Learned estimates of DFT results (not calculations):

Calculations on Zn4NiRh3 (Pm) with ML-r²SCAN yield a bulk modulus B of 180 GPa.

With ML-r²SCAN, we obtain for amorphous B49Al27Si24 oxide (remark: a learned potential made the glass) a static relative permittivity εr of 4.4.

With ML-r²SCAN+rVV10 with HSE06 band edges, we obtain for C_{P} in InP (P6₃mc) (in the growth that favours it most) (remark: further charges may be stable) an E_form (EF at midgap) of 2.3 eV.

Calculations on ZnInAsSe (Pmn2₁) with ML-HSE yield an estimated band gap Eg of 1.1 eV.

With ML-r²SCAN, we obtain for a crystalline MoOs/a-ZrO₂ stack (remark: a learned potential made the glass; this method failed a lab check) an eWF of 4.2 eV.

Calculations on an Al₀.₆₂₅Ga₀.₃₇₅As₀.₉₃₇₅P₀.₀₆₂₅/GaAs heterostructure grown on GaAs(001) with ML-HSE06 + SOC (remark: this method failed a lab check) yield a VBO (Al₀.₆₂₅Ga₀.₃₇₅As₀.₉₃₇₅P₀.₀₆₂₅ relative to GaAs) of -0.4 eV.

Calculations on a neutral Si vacancy in BaAg2Si2 (Cmcm) (Si-rich) with ML-r²SCAN yield an E_f of 1.3 eV.

Calculations on CuZn(110)/Zr-terminated orthorhombic perovskite-type SrZrO₃(010) with ML-r²SCAN+rVV10 with HSE06 band edges yield an n-type Schottky barrier of 2.1 eV.

With ML-r²SCAN+rVV10 with HSE06 band edges, we obtain for P63/mmc Re(10-10) on Fm-3m SnF3(100) (remark: this method failed a lab check) an n-type Schottky barrier of 1.3 eV.

With ML-r²SCAN+rVV10, we obtain for Ni(111)/rock salt-type BaO(001) (remark: this method failed a lab check) a work of separation of 1.0 J m⁻².

Calculations on the (015) surface of TiMn6Al6 (Immm) with ML-r²SCAN yield a specific surface energy of 1.8 J m⁻².

With ML-r²SCAN, we obtain for Al₆₉Y₃₁ glass (remark: a learned potential made the glass; the modulus is about 15% above a fully relaxed glass's) an E of 83 GPa.

Calculations on the CoSi₂(111)–PdSe₂ monolayer interface with ML-r²SCAN+rVV10 yield a work per unit area to rigidly separate the interface of 2.1 J m⁻².

Calculations on a (0 1 5) slab of Sc₆InSi₂ (Immm) with ML-GGA-PBEsol yield a specific surface energy of 1.5 J m⁻².

Calculations on Ta with W in solid solution (700 K) with ML-r²SCAN yield a free energy of solute segregation to grain boundaries of -0.1 eV.

Calculations on In0.125Ga0.875As/Si on GaAs(110) with ML-HSE06 + SOC (remark: this method failed a lab check) yield a CBO (Si relative to In₀.₁₂₅Ga₀.₈₇₅As) of -0.3 eV.